Q: What does ML-r2SCAN, quasi-harmonic to first order give for orthorhombic O<sub>6</sub>WY<sub>2</sub> [P2<sub>1</sub>2<sub>1</sub>2<sub>1</sub>]?
A: The mean linear thermal expansion at 300 K by r2SCAN is 7.3 10⁻⁶/K.

Q: What does ML-DFT-r2SCAN give for monoclinic CdH<sub>24</sub>C<sub>30</sub>S<sub>3</sub>O<sub>11</sub> [P2/c]?
A: The electron effective mass is 7.0 m_e.

Q: What does ML-DFT-r2SCAN give for VTi on a-Al<sub>2</sub>O<sub>3</sub> (remark: a learned potential made the glass)?
A: The unrelaxed work of separation is 3.82 J/m².

Q: What does ML-DFT-r2SCAN give for the neutral Zn vacancy in tetragonal LaPdZn<sub>5</sub> [P4/mmm] (Zn-rich conditions)?
A: The formation energy is 0.78 eV.

Q: What does ML-r2SCAN+U give for TlFe7P3O17 [I-4m2]?
A: The electronic permittivity is 4.20.

Q: What does ML-DFT-HSE06 give for orthorhombic BGdNi<sub>2</sub>O<sub>5</sub> [Pbam]?
A: The predicted band gap is 4.35 eV.

Q: What does ML-r2SCAN with HSE06's shift give for amorphous Bi<sub>0.68</sub>Ti<sub>0.32</sub>O<sub>1.166</sub>N<sub>0.329</sub> (remark: a learned potential made the glass; this method failed a lab check)?
A: The predicted Tauc gap is 2.83 eV.

Q: What does ML-RPBE give for the (110) surface of Fe2Rh [P4/mmm]?
A: The adsorption energy of H by RPBE is -0.49 eV.

Task: estimate the ML-DFT-r2SCAN result for the (01-13) facet of trigonal Al<sub>10</sub>Au<sub>3</sub>PaTi<sub>6</sub> [P-3m1].
Answer: work function 4.21 eV

Q: What does an ML model of a learned potential give for amorphous Ta14Si5Te54S27?
A: The density is 4.87 g/cm³.

Task: estimate the ML model of the study of adsorption in HSE06+D4 (starting from r2SCAN's structures) result for the (110) facet of cubic Be<sub>2</sub>PtRh [Fm-3m].
Answer: adsorption energy of OH by HSE06+D4 -1.07 eV

Q: What does ML-DFT-r2SCAN give for Cu2TiSi [Imm2]?
A: The plasma frequency is 2.73 eV.

Task: estimate the ML-HSE06 + SOC result for the Al<sub>0.8125</sub>Ga<sub>0.1875</sub>As<sub>0.875</sub>P<sub>0.125</sub>/Al<sub>0.3125</sub>Ga<sub>0.6875</sub>P interface, strained to Al<sub>0.625</sub>Ga<sub>0.375</sub>P (110) (remark: this method failed a lab check).
Answer: hole barrier from the first layer into the second 0.38 eV

Q: What does ML-r2SCAN+rVV10 with HSE06 band edges give for H in an interstitial position in orthorhombic Ag<sub>2</sub>BaSe<sub>4</sub>Sn [I222] (at the allowed chemical potentials that minimize its formation energy) (remark: further charges may be stable)?
A: The formation energy with Fermi level in mid gap is 1.33 eV.

Q: What does ML-r2SCAN with HSE06 band edges give for antisite As on the Cl sublattice in tetragonal AsClSrZn [P4/nmm] (remark: further charges may be stable)?
A: The transition level above valence band (+1/0) is 0.26 eV.

Task: estimate the ML-DFT-r2SCAN result for Ce6Mg23Ti [Fm-3m].
Answer: plasma frequency 1.75 eV

Q: What does ML-r2SCAN+rVV10 with HSE06 band edges give for ZnSb<sub>2</sub>O<sub>6</sub> (100) covered by Ti<sub>5</sub>Si<sub>3</sub> (10-10), lattice match 3 (remark: this method failed a lab check)?
A: The electron barrier is -0.61 eV.

Task: estimate the ML-r2SCAN+rVV10 result for tetragonal BeHg<sub>4</sub>Te<sub>5</sub> [I-4] (temperature: 300).
Answer: mean lattice thermal conductivity with one isotope of each element at 300 K by the Boltzmann equation in r2SCAN 0.54 W/(m K)

Q: What does ML-r2SCAN, averaged at 300 K, over all directions give for tetragonal AgAlMg<sub>2</sub>Te<sub>4</sub> [I-42m]?
A: The mean hole mass is 1.03 mₑ.

Task: estimate the ML-DFT-r2SCAN result for monoclinic Ga<sub>11</sub>La<sub>6</sub>NbO<sub>28</sub> [C2].
Answer: mean lattice thermal conductivity with one isotope of each element at 300 K by the Boltzmann equation in r2SCAN 1.39 W/(m K)

Task: estimate the ML-r2SCAN on a learned potential's paths result for migration of the Fe vacancy in hexagonal Fe [P6/mmm] (path: the easiest).
Answer: migration barrier 0.56 eV

Q: What does ML-DFT-r2SCAN give for the (001) surface of K2CuOsO6 [I4/mmm]?
A: The adsorption energy of H2O by r2SCAN is -0.55 eV.

Task: estimate the ML-r2SCAN+rVV10 result for TiSe<sub>2</sub> (0001) on top of ZrCoBi (110) (remark: this method failed a lab check).
Answer: work of separation 1.14 J/m²

Task: estimate the ML-DFT-r2SCAN result for orthorhombic NPdSc<sub>3</sub> [Imma].
Answer: plasma frequency 2.51 eV